Rough figures, taken from calculations and perturbed at random.

Note on strontium in cobalt at 400 K: Gibbs energy of GB segregation with approximate r²SCAN is about -2.72 eV.
Here the E_bind (positive = bound) for neutral pair from neutral constituents for a defect pair of carbon-site boron and silicon-site beryllium in 4H-silicon carbide (P63mc) (remark: B_C–Be_Si can rearrange into a lower defect) is given by approximate HSE as about 1.71 eV.
For Ti on Hf's site next to interstitial H in HfO2 (Pca21), approximate HSE gives the (+1/0) CTL above the VBM as 4.1 eV.
In this work, the E_bind (positive = bound) for neutral pair from neutral constituents for a defect pair of oxygen-site nitrogen and gallium-site tin in monoclinic gallium(III) oxide at the approximate HSE level is 2.8 eV.
At the approximate dielectric-dependent hybrid with spin–orbit coupling level, the barrier height for holes going from the first layer to the second layer for LaScO3/CaZrO3 on LaScO3(001) is about 0.2 eV.
For Se for Si in plane 4 (site 2, with 2 Ge and 2 Si as neighbours) at a contact of amorphous Ti0.50(Si,Ge)0.50 on Si0.5Ge0.5, sample 13, the change in n-type Schottky barrier height expected from approximate HSE06 (VASP, unrelaxed, k points: 2) is -1.1 eV.
Estimated (+1/0) CTL below the CBM for a defect pair of silicon-site aluminum and an interstitial fluorine atom in low quartz (silica) (remark: Al_Si–F_i(0) can rearrange into a lower defect; Al_Si–F_i can rearrange into a lower defect) (approximate HSE): about 8.4 eV.
At the approximate r²SCAN with HSE06 band edges level, the barrier height Φ_Bp for the AlGaAs2(001)/Ta2Ni interface (remark: this method failed its lab check) is about 1.64 eV.
The barrier height for holes going from the bottom layer to the top layer obtained with approximate r²SCAN+rVV10 with HSE06 band edges for monolayer MgI2 stacked on monolayer SnS2 (remark: this method failed a lab check: barrier for holes) is about -0.5 eV.
